# Values estimated by a neural network (not first-principles results)

AgSbF6(100) (Ia-3) with a Mo2N(001) (I4_1/amd) overlayer by ML-r2SCAN+rVV10 (remark: this method failed a lab check) => work of separation 2.01 J m-2
TaON(11-1) (P2_1/c) with a Zr3AlN(021) (Cmcm) overlayer by ML-r2SCAN+rVV10 (remark: this method failed a lab check) => work of separation 2.96 J m-2
ScNiSb(110) (F-43m) with a Cu3Sn(001) (Pmmn) overlayer by ML-r2SCAN+rVV10 (remark: this method failed a lab check) => work of separation 1.91 J m-2
LiI(100) (Fm-3m) with a BaTiO3(100) (Amm2) overlayer by ML-r2SCAN+rVV10 (remark: this method failed a lab check) => work of separation 0.72 J m-2